Estimated by a model fitted to DFT

* ferroelectric orthorhombic hafnia, substitutional Si on the Hf site complexed with substitutional Re on the Hf site (Si_Hf–Re_Hf): estimated HSE06 (remark: shallow levels aren't counted) (+3/+2) CTL above the VBM 2.48 eV